Rough figures, taken from calculations and perturbed at random

crystal  symmetry  case  method  remark  result
o-HfO2  Pca21  pair made of an O interstitial and an O interstitial  approximate HSE06  -  complex binding energy (neutral pair from neutral constituents, positive means attraction) 0.36 eV
sapphire (Al2O3)  -  pair made of a substitutional F impurity at the O site and a substitutional N impurity at the O site  approximate HSE06  -  complex binding energy ((F_O-N_O)′′ formed from F_O′ + N_O′, positive means attraction) -0.22 eV
4H-CSi  -  pair made of a substitutional N impurity at the C site and a substitutional N impurity at the C site  approximate HSE06  -  complex binding energy (neutral pair from neutral constituents, positive means attraction) 0.18 eV
HfO4Zr  Pc  pair made of a substitutional Al impurity at the Hf site and a substitutional Sr impurity at the Hf site, ordered alloy  approximate HSE06  the host may rearrange around Al_Hf–Sr_Hf(0)  complex binding energy (neutral pair from neutral constituents, positive means attraction) 0.71 eV